Machine-learning estimates, not calculations

1. sapphire (Al2O3), extra Cu atom between lattice sites in the first coordination shell of Hf occupying one Al site: ML-predicted HSE06 reaction energy gain for Hf_Al(+1) + Cu_i(+2) → Hf_Al–Cu_i(+3) -0.7 eV
2. In0.5Ga0.5As, with In and Ga in alternate (001) planes (the real alloy is mostly random), barium atom occupying an indium site next to tungsten in place of one indium atom: ML-estimated HSE06 binding energy (positive if they attract) (Fermi level at the conduction band's bottom) 0.47 eV
3. rutile SnO2, S-on-O substitution in the first coordination shell of Sc at a site normally held by Sn: surrogate HSE06 pair binding energy for a Fermi level at the conduction band's bottom 0.13 eV
4. monoclinic HfO2, extra Li atom between lattice sites and a vacancy on the O sublattice on neighbouring sites: estimated HSE06 fixed-charge binding energy for v_O(0) + Li_i(+1) → v_O–Li_i(+1) 0.69 eV
5. crystalline InGaZnO4, with Ga and Zn ordered in rows, Se_O-V_In complex: ML-HSE06 energy released by the reaction Se_O(+1) + v_In(0) → Se_O–v_In(+1) 4.52 eV
6. monoclinic ZrO2 (P21/c), interstitial Cu atom and interstitial Fe on neighbouring sites: ML-predicted HSE06 energy gain upon Cu_i(-1) + Fe_i(-1) → Cu_i–Fe_i(-2) 0.45 eV
7. HfSiO4 (I41/amd), C on Hf's site next to Re on Si's site: ML-HSE06 association energy for C_Hf(0) + Re_Si(+1) → C_Hf–Re_Si(+1) 1.56 eV
8. zinc-blende ZnTe, C on the Zn sublattice with the P_Te substitutional defect as its nearest neighbour: ML-HSE06 binding energy for E_F pinned at the valence band's top 0.99 eV
9. zinc-blende GaP, 1NN complex of Ti on the Ga sublattice with the Cu interstitial: ML-HSE06 binding energy of the pair in charge state +1 0.33 eV
10. bulk 2H-MoS2, P_Mo-Sc_Mo pair: ML-estimated HSE06 binding energy (Fermi level at the valence band's top) 0.44 eV
11. bixbyite In2O3, substitutional Li on the In site and N substituting for O side by side: ML-HSE06 binding energy at E_F = the conduction band's bottom -0.28 eV
12. beta-Ga2O3 (C2/m), single Li atom replacing Ga immediately neighbouring the Nb_Ga substitutional defect: ML-predicted HSE06 complex binding energy, Li_Ga(-2) + Nb_Ga(+1) → Li_Ga–Nb_Ga(-1) 1.14 eV
13. cubic BN, complex of substitutional Mg on the B sublattice and a Co atom at an interstitial site: estimated HSE06 stabilization energy of the pair in Mg_B(-1) + Co_i(+2) → Mg_B–Co_i(+1) 2.31 eV
14. 4H-SiC (P63mc), In_C-O_i complex: ML-estimated HSE06 binding energy (positive if they attract) (between neutral defects) 0.89 eV
15. anatase TiO2, nearest-neighbor pair of an Y atom occupying a Ti site and La replacing a Ti atom: ML-predicted HSE06 pair binding energy at total charge 0 0.3 eV
16. β-Si3N4, As on Si's site next to C on Si's site: ML-HSE06 binding energy with pair and constituents neutral 1.16 eV
17. Si2N2O (Cmc21), B on Si's site next to interstitial Co: ML-estimated HSE06 defect-pair binding energy for B_Si(-1) + Co_i(+2) → B_Si–Co_i(+1) 2.57 eV
18. ceria (CeO2) (Fm-3m), In in place of one Ce atom next to a V_Ce vacancy: ML-estimated HSE06 binding energy when E_F lies at mid-gap 0.07 eV
19. alpha-quartz SiO2 (P3221), Re on the Si sublattice in the first coordination shell of the N_O substitutional defect: ML-predicted HSE06 binding energy of the neutral pair 3.04 eV
20. silicon, interstitial Ni adjacent to one Cl atom in an interstitial position: ML-estimated HSE06 complex binding energy, Cl_i(0) + Ni_i(0) → Cl_i–Ni_i(0) 0.32 eV
21. wurtzite AlN (P63mc), interstitial Ni atom and the Li-on-Al substitution side by side: surrogate HSE06 pair binding energy (Li_Al(-2) + Ni_i(0) → Li_Al–Ni_i(-2)) 0.7 eV
22. zinc-blende GaAs (F-43m), complex of one Y atom in place of a host Ga atom and the Cu-on-Ga substitution at nearest-neighbour separation: surrogate HSE06 binding energy when E_F lies at the conduction band's bottom 0.08 eV
23. zinc-blende InP (F-43m), Ba_In-N_P pair: ML-HSE06 neutral complex dissociation energy 0.76 eV
24. diamond-cubic Ge (Fd-3m), extra Mn atom between lattice sites directly beside the B-on-Ge substitution: ML-estimated HSE06 binding energy (positive if they attract) (B_Ge(-1) + Mn_i(+1) → B_Ge–Mn_i(0)) 0.49 eV
25. cubic GaSb, Y on the Ga sublattice directly beside the Cd_Ga substitutional defect: estimated HSE06 energy lowering upon pairing, Cd_Ga(-1) + Y_Ga(0) → Cd_Ga–Y_Ga(-1) -0.03 eV
26. cubic Sc2O3, C_O substitutional defect paired with the Ga-on-Sc substitution at nearest-neighbour distance: ML-predicted HSE06 binding energy for C_O(-1) + Ga_Sc(0) → C_O–Ga_Sc(-1) 0.99 eV
27. SiGe, ordered as zinc blende (the real alloy is random), interstitial H next to an extra, interstitial Li atom: ML-predicted HSE06 binding energy in the neutral charge state 1.69 eV
28. bulk 2H-WS2, nearest-neighbour pair of the N-on-S substitution and interstitial Ni: ML-HSE06 complex binding energy with E_F at the conduction band's bottom 0.4 eV
29. C (Fd-3m), vacancy of C next to interstitial Fe: surrogate HSE06 fixed-charge binding energy for v_C(-1) + Fe_i(+1) → v_C–Fe_i(0) 6.52 eV
30. fluorite CaF2, Al_Ca-N_i pair: ML-estimated HSE06 neutral-state association energy 5.53 eV
31. wurtzite GaN (P63mc), Sr substituting for Ga paired with an interstitial H atom at nearest-neighbour distance: ML-predicted HSE06 fixed-charge binding energy (q = +1) 1.04 eV
32. tetragonal SrTiO3, Li on Sr's site next to Te on O's site: ML-estimated HSE06 binding energy with pair and constituents neutral 1.85 eV